## FeMn₂LiO₄ in I4̄2m, tetragonal
ML-r2SCAN+U results
ΔE_f: -1.9 eV per atom

## Co₄La₈Sr in I4/m, tetragonal
ML-r2SCAN results
ΔE_f: 0.1 eV per atom